Rough figures, taken from calculations and perturbed at random.

Checked the approximate hybrid DFT (HSE06) 3D migration barrier for Sb migration by the vacancy mechanism in Ge (Fd-3m, diamond-cubic, on Ge's site, paired with a vacancy of Ge, charge -2, unpaired electrons: 1) (remark: At the lowest form or the saddle a carrier is only weakly bound, and spreads over much of the supercell; The program warned of excitonic_instability at the lowest form or on the highest hop, so an electronic state may not be the lowest) and got about 0.7 eV.
Note that the approximate DFT (r2SCAN) 3D migration barrier for interstitial Sn (Sn<sub>i</sub>) diffusion in zincblende CdTe (+2 charge state) is about 0.85 eV.
For B migration by the interstitial mechanism in YOF (R-3m, rhombohedral, charge -1) (remark: At the lowest form the closed shell isn't the lowest electronic state), approximate DFT (r2SCAN) gives the migration barrier in the (0 0 1) plane as 1.44 eV.
What does approximate DFT (r2SCAN) give for the migration barrier in the (0 0 1) plane of interstitial S (S<sub>i</sub>) diffusion in wurtzite ZnO (+2 charge state)? about 1.12 eV.
This section concerns Al migration by the interstitial mechanism in WSe2 (P63/mmc, bulk 2H, charge +1), whose migration barrier in the (0 0 1) plane in approximate hybrid DFT (HSE06) is 1.46 eV.
For reference, the approximate DFT (r2SCAN) 3D migration barrier for interstitial Al (Al<sub>i</sub>) diffusion in zincblende ZnSe (+1 charge state) is 1.13 eV.
We consider interstitial Mn (Mn<sub>i</sub>) diffusion in θ-Al<sub>2</sub>O<sub>3</sub> (+2 charge state, unpaired electrons: 5), for which the approximate DFT (r2SCAN) energy barrier for migration along [0 1 0] is about 1.21 eV.
The approximate hybrid DFT (HSE06) value of the energy barrier for migration along [0 1 0] for interstitial Ni (Ni<sub>i</sub>) diffusion in β-Ga<sub>2</sub>O<sub>3</sub> (+1 charge state, unpaired electrons: 1) is 0.01 eV.
The energy barrier for migration along [0 1 0] that approximate hybrid DFT (HSE06) assigns to Br migration by the interstitial mechanism in Ga2O3 (C2/m, β-phase, charge -1) (remark: In r2SCAN a form with the displaced host atom further from the guest, or the host further rearranged, lies up to 0.2 eV below the lowest compact form) is 0.62 eV.
Entry for Sn migration by the vacancy mechanism in TiO2 (I41/amd, anatase, on Ti's site, paired with a vacancy of Ti, charge -4) (remark: The r2SCAN search in 96 sites also met a path whose top is at only about 2.1 eV): approximate DFT (r2SCAN) 3D migration barrier = 2.9 eV.
Here the 3D migration barrier for interstitial Pd (Pd<sub>i</sub>) diffusion in ordered zincblende SiGe (neutral) is given by approximate DFT (r2SCAN) as 0.36 eV.
The short answer is that the approximate hybrid DFT (HSE06) 3D migration barrier for interstitial Ni (Ni<sub>i</sub>) diffusion in garnet Y<sub>3</sub>Al<sub>5</sub>O<sub>12</sub> (+2 charge state, unpaired electrons: 2) is 1.0 eV.
For a system consisting of vacancy-assisted diffusion of substitutional Sr on Ti sites in rutile TiO<sub>2</sub> (-6 charge state) (remark: The guest and the vacancy have formal charges of one sign, so they may repel, and be kept together only by the definition), the approximate hybrid DFT (HSE06) 3D migration barrier is about 2.19 eV.
Property: migration barrier in the (0 0 1) plane; system: K migration by the interstitial mechanism in ZnO (P63mc, wurtzite, charge +1); approximate DFT (r2SCAN) value: 1.02 eV.
